| Compound | Symmetry | Case | Method | Energy to exchange two nearby atoms [eV] |
|---|---|---|---|---|
| BaBiCuSb3 | P21/m | Bi and Ba on each other's sites, charge: 0 | ML-r²SCAN+rVV10 | 1.1 |
| MgAg6In | P4/mmm | Ag–In exchange defect, charge: 0 | ML-r2SCAN | 0.1 |
| yttrium arsenide | Cmcm | As–Y exchange defect, charge: 0 | ML-r2SCAN | 7.8 |
| TiHf3Rh2S2 | P3m1 | Hf and Ti on each other's sites, charge: 0 | ML-r2SCAN | 0.0 |